Estimated by a model fitted to DFT

With ML-predicted r2SCAN, we obtain for Y interstitial migration in ZrO2 in P42/nmc (tetragonal, charge state +1) a migration barrier of 1.99 eV.